Estimates for ideal, clean interfaces

film of Mg(0001) on Ag3Sn(100) by ML-predicted r2SCAN+rVV10 => interface separation energy 1.51 J m-2
film of ThNi2(10-10) on SrF2(110) by ML-predicted r2SCAN+rVV10 (remark: this method failed a lab check: work of separation) => interface separation energy 1.08 J m-2
film of V3B4(001) on Co2MnAl(100) by ML-predicted r2SCAN+rVV10 => interface separation energy 5.2 J m-2
film of TbTe(100) on Mo3B2(100) by ML-predicted r2SCAN+rVV10 => interface separation energy 2.45 J m-2
film of YCo5(0001) on NbGe2(0001) by ML-predicted r2SCAN+rVV10 => interface separation energy 4.26 J m-2
film of TaS2(0001) on ZrTe(11-20) by ML-predicted r2SCAN+rVV10 => interface separation energy 1.26 J m-2
film of hexagonal CdS(10-10) on Li2S(111) by ML-predicted r2SCAN+rVV10 => interface separation energy 0.64 J m-2
film of hexagonal Co(10-10) on GaS(0001) by ML-predicted r2SCAN+rVV10 (remark: this method failed a lab check: work of separation) => interface separation energy 0.68 J m-2
Ia-3 Pr2O3(100) on P4/nmm TmOI(001) by ML-predicted r2SCAN+rVV10 => interface separation energy 0.87 J m-2
P2/c InTaO4(010) on R-3c TeO3(01-12) by ML-predicted r2SCAN+rVV10 => interface separation energy 1.86 J m-2
film of Y5Ge3(0001) on BaMg2Bi2(0001) by ML-predicted r2SCAN+rVV10 (remark: this method failed a lab check: work of separation) => interface separation energy 2.1 J m-2
film of Ag3Sn(001) on CuAu(001) by ML-predicted r2SCAN+rVV10 => interface separation energy 2.6 J m-2
film of TlErS2(0001) on Ba2ZnAs2(010) by ML-predicted r2SCAN+rVV10 => interface separation energy 0.37 J m-2
film of Ge2ON2(110) on AlSb(110) by ML-predicted r2SCAN+rVV10 => interface separation energy 1.41 J m-2
P63/mmc NiSb(0001) on P-3m1 La2O2S(0001) by ML-predicted r2SCAN+rVV10 (remark: this method failed a lab check: work of separation) => interface separation energy 2.21 J m-2
film of TaNi3(010) on TmNiSb(110) by ML-predicted r2SCAN+rVV10 (remark: this method failed a lab check: work of separation) => interface separation energy 3.35 J m-2
P63/mmc Zr(0001) on P-3m1 SrMg2Bi2(0001) by ML-predicted r2SCAN+rVV10 (remark: this method failed a lab check: work of separation) => interface separation energy 1.66 J m-2
film of Pt5Se4(001) on YMg(110) by ML-predicted r2SCAN+rVV10 => interface separation energy 2.95 J m-2
film of YGe(111) on TaAs(001) by ML-predicted r2SCAN+rVV10 => interface separation energy 3.4 J m-2
film of TbMg(100) on BaCu2O2(001) by ML-predicted r2SCAN+rVV10 (remark: this method failed a lab check: work of separation) => interface separation energy 2.77 J m-2
Pm-3m MgAg(110) on Im-3m Ra(110) by ML-predicted r2SCAN+rVV10 => interface separation energy 1.14 J m-2
P63/mmc PdTe(0001) on Pm-3n W(100) by ML-predicted r2SCAN+rVV10 => interface separation energy 3.94 J m-2
film of ScB2(0001) on rock-salt NbN(100) by ML-predicted r2SCAN+rVV10 => interface separation energy 3.81 J m-2
film of SrPd5(0001) on KO(111) by ML-predicted r2SCAN+rVV10 (remark: this method failed a lab check: work of separation) => interface separation energy 0.65 J m-2